Machine-learning estimates, not calculations

surrogate r2SCAN+rVV10 predicts that the Pt(111)/ScGe₂(021) interface has a work of separation W_sep of 3.78 J m-2.

surrogate r2SCAN+rVV10 gives the SrY₂O₄(001)/SnTe(100) interface a work of separation W_sep of 0.74 J m-2.

surrogate r2SCAN+rVV10 gives Cu₃Au(111)/InTaO₄(010) (wolframite structure) (remark: this method failed a lab check: a work of adhesion's change between two substrates) a work of separation W_sep of 1.37 J m-2.

surrogate r2SCAN+rVV10 predicts that the Ag₂GeS₃(110)/Ba₂ZnAs₂(010) interface has a work of separation W_sep of 1.19 J m-2.

surrogate r2SCAN+rVV10 gives the LiZnP(110)/Ca₃SnO(110) interface a work of separation W_sep of 0.95 J m-2.

surrogate r2SCAN+rVV10 predicts that the ZnTe(110)/Sr₂GeSe₄(100) interface has a work of separation W_sep of 0.42 J m-2.

surrogate r2SCAN+rVV10 gives Pm-3m YMg(100) on P63/mmc Tc(0001) a work of separation W_sep of 3.25 J m-2.

surrogate r2SCAN+rVV10 gives the GaSb(100)/YNiSb(110) interface a work of separation W_sep of 1.68 J m-2.

surrogate r2SCAN+rVV10 predicts that Pm-3m HfRu(111) on Pmmn Cu3Al(100) has a work of separation W_sep of 3.79 J m-2.

surrogate r2SCAN+rVV10 predicts that the YCu₅(0001)/MoGe₂(100) interface has a work of separation W_sep of 3.15 J m-2.

surrogate r2SCAN+rVV10 predicts that the Ti₅Se₄(110)/Xe(100) interface (remark: this method failed a lab check: work of separation) has a work of separation W_sep of 0.15 J m-2.

surrogate r2SCAN+rVV10 gives the PrCd(111)/Ir(100) interface a work of separation W_sep of 4.16 J m-2.

surrogate r2SCAN+rVV10 gives the ZnTiO₃(0001)/PrN(100) interface a work of separation W_sep of 1.46 J m-2.

surrogate r2SCAN+rVV10 gives the RuAl(100)/Mo₃B₂(110) interface a work of separation W_sep of 6.97 J m-2.

surrogate r2SCAN+rVV10 gives the SiC(110) [F-43m]/LaCrO₃(001) interface a work of separation W_sep of 3.66 J m-2.

surrogate r2SCAN+rVV10 gives the Be(0001)/CuSbS₂(001) interface (remark: this method failed a lab check: work of separation) a work of separation W_sep of 0.88 J m-2.